| Crystal | Symmetry | Case | Method | Surface energy σ [J/m²] |
|---|---|---|---|---|
| Ba3O7TiZr (103) | No. 107 | - | ML-r2SCAN | 1.1 |
| Ba3Nb2O9Zn (0001) | No. 164 | - | ML-r2SCAN | 1.0 |
| CsGaTe2 (110) | No. 140 | - | ML-r²SCAN+rVV10 | 0.3 |
| Tb2Hg2SeS3 | I4/mmm | (110) surface | ML-r²SCAN+rVV10 | 0.5 |
| N12Nb2Re3W3 (11-21) | No. 189 | - | ML-PBEsol | 2.4 |
| N4OPuSnY2 (112) | No. 140 | - | ML-r2SCAN | 1.3 |
| EuCaO2 | Pnma | (101) surface | ML-r2SCAN | 0.8 |
| SrZnNI | Pbca | (100) surface | ML-r²SCAN+rVV10 | 0.5 |
| Co2NiO6Pt (0001) | No. 146 | - | ML-r²SCAN+U | 1.4 |
| CuSTl (10-10) | No. 187 | - | ML-r²SCAN+rVV10 | 0.3 |
| N3ScW (11-1) | No. 11 | - | ML-r2SCAN | 1.0 |
| As4GeO14Si (110) | No. 3 | - | ML-r2SCAN | 0.9 |
| Sr3MgPt3 | Cmcm | (010) surface | ML-PBEsol | 0.7 |
| Cd2Be3Se4S | P1 | (4-30) surface | ML-r²SCAN+rVV10 | 0.6 |
| O31Se16 (001) | No. 1 | - | ML-r²SCAN+U | 0.2 |
| Ge2LaLi (010) | No. 62 | - | ML-r2SCAN | 0.9 |
| AsCaO3 (110) | No. 74 | - | ML-r2SCAN | 0.3 |
| LiNb3O6 (010) | No. 12 | - | ML-r2SCAN | 0.9 |
| BCo2Ta (230) | No. 62 | - | ML-r2SCAN | 3.2 |
| Y2TaS5 | P-3 | (0001) surface | ML-r²SCAN+rVV10 | 0.4 |
| CaPt5Si | P4/mmm | (100) surface | ML-r2SCAN | 1.6 |
| Ge2O6Zr (10-12) | No. 162 | - | ML-r2SCAN | 1.3 |
| Ca4F5H4NO2 (10-1) | No. 6 | - | ML-r2SCAN | 0.5 |
| ErLiS2 (10-17) | No. 166 | - | ML-r2SCAN | 0.6 |
| Co3Zn5 (130) | No. 65 | - | ML-r2SCAN | 1.5 |
| Ba4Br3Ga (11-2) | No. 13 | - | ML-r²SCAN+rVV10 | 0.4 |
| C8H14ClNO | P21 | (10-2) surface | ML-r2SCAN | 0.1 |
| Cu16Al15SbSe16S16 | C2 | (20-3) surface | ML-r2SCAN | 0.5 |
| Cl4K2S (301) | No. 139 | - | ML-r²SCAN+rVV10 | 0.2 |
| Ni4Pd | Immm | (015) surface | ML-r²SCAN+rVV10 | 2.3 |
| In2MgSn5 (010) | No. 44 | - | ML-r2SCAN | 0.4 |
| Na3Sb3Tl2 (112) | No. 63 | - | ML-r2SCAN | 0.3 |